Estimated by a model fitted to DFT

Within ML-HSE06 hybrid DFT, a Hf–Cu defect pair (HfGa–CuGa) in GaN is found to have a binding energy (positive if they attract) (Cu_Ga(-2) + Hf_Ga(+1) → Cu_Ga–Hf_Ga(-1)) of 1.08 eV.
Within ML-HSE06 hybrid DFT, a vacancy of N next to a vacancy of N in wurtzite AlN (P63mc) is found to have a binding energy (positive if they attract) (v_N(+2) + v_N(+3) → v_N–v_N(+5)) of -1.88 eV.
A K–W defect pair (K_i–W_Hf) in ordered Hf0.5Zr0.5O2 (Pc, no. 7) (ordered alloy) was studied in ML-estimated HSE06 hybrid DFT, where its binding energy (positive if they attract) (W_Hf(-4) + K_i(+1) → W_Hf–K_i(-3)) equals 1.37 eV.
Within estimated HSE06 hybrid DFT, a Fe–Cl defect pair (FeCd–ClTe) in CdTe is found to have a binding energy (positive if they attract) (between neutral defects) of 0.25 eV.
Within ML-predicted HSE06 hybrid DFT, a S–Al defect pair (SO–AlIn) in GaInO4Zn (P2/m, no. 10) (ordered alloy) is found to have a binding energy (positive if they attract) (Al_In(0) + S_O(+2) → Al_In–S_O(+2)) of 0.51 eV.
Within estimated HSE06 hybrid DFT, a Mo–Mn defect pair (MoGa–MnGa) in beta-Ga2O3 (C2/m, no. 12) is found to have a binding energy (positive if they attract) (Fermi level at mid-gap) of 0.28 eV.
Within surrogate HSE06 hybrid DFT, N on Si's site next to interstitial vanadium (V, which isn't a vacancy) in diamond cubic Si (Fd-3m) is found to have a binding energy (positive if they attract) (N_Si(0) + vanadium_i(+1) → N_Si–vanadium_i(+1)) of 1.89 eV.
Ag on Y's site next to interstitial Be in cubic Y2O3 (Ia-3) was studied in ML-estimated HSE06 hybrid DFT, where its binding energy (positive if they attract) (Ag_Y(-1) + Be_i(+2) → Ag_Y–Be_i(+1)) equals 1.33 eV.